Surrogate-model predictions for known or invented materials (not calculations):

ML-r2SCAN predicts that the Zr6Ta2NbC2N7 (10-11) surface (R-3m, rhombohedral) has a surface energy of 2.4 J/m².

ML-r2SCAN+U gives the (110) surface of Ac2FeAlO6 (P4/nbm) a surface energy of 1.5 J/m².